The room-temperature ML-estimated high-frequency relative permittivity of As2Ba2Mg comes to 7.7.

The ML-estimated E_g of BK3O8P2 is on the order of 7.52 eV.

Here we consider PdYSe, which has an ML-estimated hardness of 2.8 GPa.

C2FeN2 / ML-estimated band gap / 3.0 eV